Surrogate-model predictions

Mg(10-10) with a CaAg(001) overlayer / ML-predicted r2SCAN+rVV10 / W_sep 1.36 J/m2
Fm-3m Pd(111) on Pm-3m LaSn3(111) / ML-predicted r2SCAN+rVV10 / W_sep 3.23 J/m2
Ca(111)/LaScO3(001) (orthorhombic perovskite type) / ML-predicted r2SCAN+rVV10 (remark: this method failed a lab check: a work of adhesion's change between two substrates) / W_sep 1.16 J/m2
CrN(100) with a Cr(100) overlayer / ML-predicted r2SCAN+rVV10 (remark: this method failed a lab check: work of separation) / W_sep 3.15 J/m2
BiPO4(10-10) with a HfB2(10-11) overlayer / ML-predicted r2SCAN+rVV10 (remark: this method failed a lab check: work of separation) / W_sep 1.59 J/m2
HfO2(001) [Pbca] with a LiZnN(110) overlayer / ML-predicted r2SCAN+rVV10 / W_sep 1.7 J/m2
β-Co(110) with a Bi3Se4(0001) overlayer / ML-predicted r2SCAN+rVV10 / W_sep 2.2 J/m2
Co2Si(001) with a Nb3B4(101) overlayer / ML-predicted r2SCAN+rVV10 / W_sep 4.76 J/m2
Na2HgO2(001) with a cubic ZnS(100) overlayer / ML-predicted r2SCAN+rVV10 / W_sep 0.7 J/m2
AgCl(110) with a Nb2GaC(0001) overlayer / ML-predicted r2SCAN+rVV10 (remark: this method failed a lab check: work of separation) / W_sep 2.7 J/m2
Si2N2O(110) with a rhombohedral Ga2O3(01-12) overlayer / ML-predicted r2SCAN+rVV10 / W_sep 3.14 J/m2
Ba2CaWO6(101) with a Zr2InN(0001) overlayer / ML-predicted r2SCAN+rVV10 (remark: this method failed a lab check: work of separation) / W_sep 0.78 J/m2